| compound | theory | remark | hole barrier [eV] |
|---|---|---|---|
| Fm-3m Au(100) on R-3m B6As(10-11) | ML-r2SCAN+rVV10 with HSE06 band edges | this method failed a lab check | 1.6 |
| Fm-3m Cu(111) on I4/mmm Sr4As2O(101) | ML-r2SCAN+rVV10 with HSE06 band edges | this method failed a lab check | 1.1 |
| Cu(110) (Fm-3m)/RbLuSe2(0001) (R-3m) | ML-r2SCAN+rVV10 with HSE06 band edges | this method failed a lab check | 0.0 |
| HoAs(100) (Fm-3m)/SrNb2O6(010) (P21/c), lattice match 4 | ML-r2SCAN+rVV10 with HSE06 band edges | this method failed a lab check; 4f levels left out | 4.2 |
| YSi2(001) (I41/amd)/SrTe(110) (Fm-3m) | ML-r2SCAN+rVV10 with HSE06 band edges | this method failed a lab check | 1.0 |
| P63/mmc Ti2AlN(0001) on C2/c Y2SiO5(20-1) | ML-r2SCAN+rVV10 with HSE06 band edges | this method failed a lab check | 5.1 |
| VB2(10-11) (P6/mmm)/Sb2AsS2(20-1) (C2/m) | ML-r2SCAN+rVV10 with HSE06 band edges | this method failed a lab check | 0.3 |
| Bi(01-12) (R-3m)/Cu2O(110) (Pn-3m) | ML-r2SCAN+rVV10 with HSE06 band edges | this method failed a lab check | 1.0 |
| PrMg(111) (Pm-3m)/CdAs2(100) (I4122) | ML-r2SCAN+rVV10 with HSE06 band edges | this method failed a lab check; 4f levels left out | 0.8 |
| Cu(111) (Fm-3m)/Ge2Sb2Te5(0001) (P-3m1) | ML-r2SCAN+rVV10 with HSE06 band edges | this method failed a lab check | 0.4 |
| PtGe2(110) (Pnnm)/LaCuOS(100) (P4/nmm), lattice match 4 | ML-r2SCAN+rVV10 with HSE06 band edges | this method failed a lab check | 1.2 |
| RuAl(100) (Pm-3m)/ScTaO4(010) (P2/c) | ML-r2SCAN+rVV10 with HSE06 band edges | this method failed a lab check | 4.1 |
| Ta(110) (Im-3m)/CaCl2(010) (Pnnm) | ML-r2SCAN+rVV10 with HSE06 band edges | this method failed a lab check | 4.6 |
| NdS(100) (Fm-3m)/CuCl(110) (F-43m) | ML-r2SCAN+rVV10 with HSE06 band edges | this method failed a lab check; 4f levels left out | 1.8 |
| Hf3AlN(001) (Cmcm)/Gd3NbO7(010) (Cmcm) | ML-r2SCAN+rVV10 with HSE06 band edges | this method failed a lab check; 4f levels left out | 3.4 |
| Ta2Te3(20-1) (C2/m)/TlF(001) (Pbcm), lattice match 2 | ML-r2SCAN+rVV10 with HSE06 band edges | this method failed a lab check | 1.5 |
| Pm-3m TiRu(100) on P21/c Ag2SiS3(001) | ML-r2SCAN+rVV10 with HSE06 band edges | this method failed a lab check | 1.6 |
| Nb(110) (Im-3m)/TeO2(101) (P41212) | ML-r2SCAN+rVV10 with HSE06 band edges | this method failed a lab check | 2.5 |
| Nb3B4(001) (Immm)/HgF2(111) (Fm-3m) | ML-r2SCAN+rVV10 with HSE06 band edges | this method failed a lab check | 2.8 |
| Ag3Sn(001) (Pmmn)/Ag2SO4(011) (Fddd) | ML-r2SCAN+rVV10 with HSE06 band edges | this method failed a lab check | 1.8 |
| Nb3Ge(110) (Pm-3n)/InGaSb2(112) (P-4m2) [zincblende (110)] | ML-r2SCAN+rVV10 with HSE06 band edges | this method failed a lab check | 0.1 |
| Ti3AlC(110) (Pm-3m)/AlInN2(100) (Pmc21) [wurtzite (11-20)] | ML-r2SCAN+rVV10 with HSE06 band edges | this method failed a lab check | 2.3 |
| Ta2AlC(0001) (P63/mmc)/CaB2O4(101) (Pbcn) | ML-r2SCAN+rVV10 with HSE06 band edges | this method failed a lab check | 5.1 |
| Pd(100) (Fm-3m)/BN(0001) (P63/mmc), lattice match 2 | ML-r2SCAN+rVV10 with HSE06 band edges | this method failed a lab check | 2.8 |